{"formula": "amorphous Zr45Hf37B18 oxide", "xc": "ML-r²SCAN+rVV10", "remark": "a learned potential made the glass", "volumetric mass density [g/cm3]": 6.59}
{"formula": "amorphous Zr0.67Al0.33OxNy (N/(N+O) = 0.5)", "xc": "ML-r²SCAN+rVV10", "remark": "a learned potential made the glass", "volumetric mass density [g/cm3]": 4.93}